ML-r2SCAN+rVV10 gives the HfSiS/Bi2Te3 monolayer junction a unrelaxed work of separation of 0.30 J/m². ML-r2SCAN+rVV10 gives the NiSi2 (111)/GeSe monolayer junction a unrelaxed work of separation of 1.09 J/m². ML-r2SCAN+rVV10 gives the As (0001)/MoSi2N4 monolayer junction a unrelaxed work of separation of 0.26 J/m². ML-r2SCAN+rVV10 gives the TaN (110)/Sb2Te3 monolayer junction a unrelaxed work of separation of 2.97 J/m². ML-r2SCAN+rVV10 predicts that monolayer HfSe2 on RhTe2 has a unrelaxed work of separation of 0.28 J/m². ML-r2SCAN+rVV10 predicts that the NbN (100)/ZrSe2 monolayer junction has a unrelaxed work of separation of 1.42 J/m². ML-r2SCAN+rVV10 gives the Ti3C2Cl2/SnO monolayer junction a unrelaxed work of separation of 0.19 J/m². ML-r2SCAN+rVV10 gives the Ag (111)/antimonene monolayer junction a unrelaxed work of separation of 0.90 J/m².